Machine-learning estimates, not calculations

cubic BP(110) on half-Heusler YPtSb(110) by ML-predicted r2SCAN+rVV10 -> work of separation 1.85 J m-2
Pnnm NiSb2(010) on Fm-3m Rb2Te(111) by ML-predicted r2SCAN+rVV10 (remark: this method failed a lab check: work of separation) -> work of separation 0.4 J m-2
cubic TmAu(111) on cubic C(111) by ML-predicted r2SCAN+rVV10 (remark: this method failed a lab check: work of separation) -> work of separation 3.28 J m-2
rock-salt NiO(100) on cubic ZnGa2O4(100) by ML-predicted r2SCAN+rVV10 -> work of separation 1.33 J m-2
cubic CoSi2(110) on fcc Cu(110) by ML-predicted r2SCAN+rVV10 -> work of separation 3.06 J m-2
trigonal Co2AlSi2(0001) on trigonal MgBe2N2(0001) by ML-predicted r2SCAN+rVV10 (remark: this method failed a lab check: work of separation) -> work of separation 0.74 J m-2
rhombohedral InF3(01-12) on orthorhombic Au2O3(010) by ML-predicted r2SCAN+rVV10 -> work of separation 1.08 J m-2
SiC(111)B [F-43m] on hexagonal GaS(0001) by ML-predicted r2SCAN+rVV10 -> work of separation 0.48 J m-2
P6/mmm YSi2(10-11) on P63/mmc Ti2AlN(0001) by ML-predicted r2SCAN+rVV10 -> work of separation 3.59 J m-2
monoclinic Co2Al9(101) on trigonal MgI2(0001) by ML-predicted r2SCAN+rVV10 (remark: this method failed a lab check: work of separation) -> work of separation 0.33 J m-2
β-TeO3(01-12) on wolframite InNbO4(010) by ML-predicted r2SCAN+rVV10 -> work of separation 1.83 J m-2
tetragonal GeO2(100) on orthorhombic K2PtS2(001) by ML-predicted r2SCAN+rVV10 -> work of separation 0.49 J m-2
tetragonal Mn2Au(001) on B2 YAg(100) by ML-predicted r2SCAN+rVV10 -> work of separation 2.87 J m-2
cubic InSb(100) on cubic ScPdSb(100) by ML-predicted r2SCAN+rVV10 -> work of separation 1.75 J m-2
fcc Ac(100) on tetragonal Zr3Te(100) by ML-predicted r2SCAN+rVV10 -> work of separation 2.16 J m-2
Fd-3m LiGa(110) on P63/mmc C(0001) by ML-predicted r2SCAN+rVV10 -> work of separation 0.39 J m-2
Fd-3m LaRu2(100) on Fm-3m NaH(100) by ML-predicted r2SCAN+rVV10 (remark: this method failed a lab check: work of separation) -> work of separation 1.12 J m-2
MoSi2-type TaNi2(112) on cubic LaRu2(110) by ML-predicted r2SCAN+rVV10 -> work of separation 4.14 J m-2
tetragonal W2B(001) on Cu3Au-type PaIr3(110) by ML-predicted r2SCAN+rVV10 -> work of separation 5.73 J m-2
tetragonal Ta2Ni(101) on hcp Tl(0001) by ML-predicted r2SCAN+rVV10 -> work of separation 2.32 J m-2
F-43m InP(111)B on F-43m AlSb(111)A by ML-predicted r2SCAN+rVV10 -> work of separation 2.26 J m-2
Fddd Ag2SO4(011) on F-43m CuI(110) by ML-predicted r2SCAN+rVV10 -> work of separation 0.65 J m-2
monoclinic LaTaO4(001) on cubic AlP(110) by ML-predicted r2SCAN+rVV10 -> work of separation 1.51 J m-2
CoAl(110) on α-silicon nitride-type Si3N4(10−10) by ML-predicted r2SCAN+rVV10 (remark: this method failed its lab check) -> work of separation 2.56 J m-2
P6/mmm AlB2(0001) on P2/c ScNbO4(110) by ML-predicted r2SCAN+rVV10 (remark: this method failed a lab check: work of separation) -> work of separation 1.13 J m-2
tetragonal YB4(100) on hexagonal Zr5Al3C(0001) by ML-predicted r2SCAN+rVV10 -> work of separation 3.66 J m-2
cubic LaH2(110) on L10 MnPt(110) by ML-predicted r2SCAN+rVV10 -> work of separation 2.15 J m-2
orthorhombic Ba3P4(010) on orthorhombic AlInN2(100) [wurtzite (11-20)] by ML-predicted r2SCAN+rVV10 -> work of separation 0.99 J m-2
orthorhombic VB(010) on orthorhombic LaRh(001) by ML-predicted r2SCAN+rVV10 -> work of separation 3.36 J m-2
MAX-phase Ti2GaN(0001) on bcc Li(110) by ML-predicted r2SCAN+rVV10 -> work of separation 2.25 J m-2
Mo(110) on YB-terminated YB2(11−21) by ML-predicted r2SCAN+rVV10 (remark: this method has passed no lab check, and failed one on pairs that react) -> work of separation 4.27 J m-2
NaTl-type LiGa(110) on orthorhombic Ni2Ge(001) by ML-predicted r2SCAN+rVV10 -> work of separation 2.77 J m-2